Estimates, from a fitted model

# ML-estimated bulk modulus K [gigapascals]; ML-estimated shear modulus G [GPa]; ML-estimated thermal conductivity [W m⁻¹ K⁻¹]; ML-estimated enthalpy of formation [eV/atom]
ErCl: 37.5 19.6 2.5 -1.78
Ta0.247Hf0.75Zr0.0002Nb0.0029C0.97 (Fm-3m, no. 225): 264 209 33 -1.05
P6Se: 20.6 16.4 4.5 -0.07
Sr3TaTi3SbO13: 122 62 1.1 -3.15
Mg2N2O7: 47.7 26.9 3.0 -1.34
MgHfN2: 193 154 11 -1.69
Bi2As4O13 (C2/c, no. 15): 81 41.7 2.4 -1.41
B6MoO12 (R-3, no. 148): 31.9 27.8 4.5 -2.42
CsKRh2F8: 47.0 23.5 1.4 -2.30
Na2CaYFeO6: 99 52 2.6 -2.47
Hf0.39Fe0.61: 156 72 13 -0.27
Mg9C3N2: 99 77 6.9 -0.40
CsCoAg3Cl6: 21.5 7.3 0.35 -1.06
BiH6C4IN2F6 (Pa-3, no. 205): 13.3 6.4 1.0 -0.82
CrZnO4: 77 38.0 3.5 -1.72
FeCoRuN: 228 88 18 -0.07
La2Ti2S7: 70 33.7 0.69 -1.94
LaCrSe3: 83 38.6 1.4 -1.48
Mn0.75Cr0.25Si2: 163 136 6.9 -0.28
Si4N15: 34.8 28.5 26 -0.02
CdFeSbF: 66 24.0 2.3 -0.93
Rb2Na3GaO4: 48.1 22.1 1.6 -1.78
Ga6Co: 91 42.7 24 -0.19
B5CeO11P: 88 52 4.9 -2.87
Sc0.5Zr0.5F3.3: 58 40.5 5.8 -4.12
Zn2SiH2Se5: 35.0 16.5 1.6 -0.58
Sr2Cd(OH)6: 42.5 23.5 2.6 -1.71
Fe0.09Ti2.91Co2O: 199 82 6.7 -1.15
CsScAlHP2O9: 62 41.5 2.0 -2.88
Al4MgS7: 71 33.5 2.3 -1.42
Sm4Mn3O12: 179 87 2.9 -2.98
Cs2Ba3SiF12: 39.2 16.0 1.1 -3.83